Machine-learning estimates, not calculations

Within ML-predicted r2SCAN+rVV10, R-3m Sb2Te3(0001) on P-3m1 CaMg2Bi2(0001) is found to have a separation work of 0.41 J/m2.
Within ML-predicted r2SCAN+rVV10, PtSi(100) [Pnma] covered by MgB2(10-10) [P6/mmm] is found to have a separation work of 3.19 J/m2.
Pm-3m ErMg(110) on R-3m Sb2Te3(0001) was studied in ML-predicted r2SCAN+rVV10 (remark: this method failed a lab check: work of separation), where its separation work equals 1.9 J/m2.
Within ML-predicted r2SCAN+rVV10, Fm-3m Ir(110) on P63/mmc Ru2B3(10-10) is found to have a separation work of 4.97 J/m2.
NbN(10-10) [P-6m2] covered by AuZn(100) [Pm-3m] was studied in ML-predicted r2SCAN+rVV10, where its separation work equals 1.92 J/m2.
Pt3Sn(111) bonded to ZrSiO4(101) was studied in ML-predicted r2SCAN+rVV10 (remark: this method failed a lab check: a work of adhesion's change between two substrates), where its ideal work of separation (W_sep) equals 1.3 J/m2.
Within ML-predicted r2SCAN+rVV10, CdCl2(0001) [R-3m] covered by In(101) [I4/mmm] (remark: this method failed a lab check: work of separation) is found to have a separation work of 0.24 J/m2.
Pm-3m NbO(100) on Fd-3m Fe3O4(111) was studied in ML-predicted r2SCAN+rVV10, where its separation work equals 2.77 J/m2.
Pnma ZrGe(001) on Fm-3m Rb2PtCl6(111) was studied in ML-predicted r2SCAN+rVV10 (remark: this method failed a lab check: work of separation), where its separation work equals 0.92 J/m2.
LaCrO3(100) [Pnma] covered by TiRe(110) [Pm-3m] was studied in ML-predicted r2SCAN+rVV10 (remark: this method failed a lab check: work of separation), where its separation work equals 3.23 J/m2.
Im-3m Nb(111) on P4/mmm MnIr(110) was studied in ML-predicted r2SCAN+rVV10, where its separation work equals 4.39 J/m2.
Within ML-predicted r2SCAN+rVV10, Be(0001) bonded to Mo5Si3(101) (remark: this method has passed no lab check, and failed one on pairs that react) is found to have an ideal work of separation (W_sep) of 3.44 J/m2.
Pm-3m CoGa(111) on I4/mmm Pr2O2Te(101) was studied in ML-predicted r2SCAN+rVV10 (remark: this method failed a lab check: work of separation), where its separation work equals 1.68 J/m2.
Nb(100) [Im-3m] covered by Ni2Si(100) [Pnma] was studied in ML-predicted r2SCAN+rVV10, where its separation work equals 4.64 J/m2.
Within ML-predicted r2SCAN+rVV10, Pd(001) bonded to Sn-terminated SrSnO3(010) (remark: this method failed a lab check: a work of adhesion's change between two substrates) is found to have an ideal work of separation (W_sep) of 1.87 J/m2.
Ba2Bi2O5(10-1) [P2_1/c] covered by Hf(10-11) [P6_3/mmc] was studied in ML-predicted r2SCAN+rVV10 (remark: this method failed a lab check: work of separation), where its separation work equals 2.88 J/m2.
Within ML-predicted r2SCAN+rVV10, CsS(011) [Immm] covered by NdZn(100) [Pm-3m] (remark: this method failed a lab check: work of separation) is found to have a separation work of 1.25 J/m2.
Within ML-predicted r2SCAN+rVV10, ZrRu(110) [Pm-3m] covered by SrAg5(10-10) [P6/mmm] is found to have a separation work of 2.41 J/m2.
Within ML-predicted r2SCAN+rVV10, P63/mmc Ti3SiC2(0001) on P63/mmc Nb2AlC(0001) is found to have a separation work of 5.87 J/m2.
I4/mmm Na2HgO2(001) on F-43m InSb(100) was studied in ML-predicted r2SCAN+rVV10, where its separation work equals 0.49 J/m2.
Within ML-predicted r2SCAN+rVV10, SiB3(100) [Imma] covered by Cu(111) [Fm-3m] (remark: this method failed a lab check: work of separation) is found to have a separation work of 2.96 J/m2.
Cr5B3(001) [I4/mcm] covered by NbP(001) [I4_1md] was studied in ML-predicted r2SCAN+rVV10, where its separation work equals 4.92 J/m2.
BiVO4(010) [Pbcn] covered by ZnPtF6(01-12) [R-3] was studied in ML-predicted r2SCAN+rVV10, where its separation work equals 0.77 J/m2.
GaPO4(0001) [P3_121] covered by Ga2O3(0001) [R-3c] was studied in ML-predicted r2SCAN+rVV10, where its separation work equals 2.7 J/m2.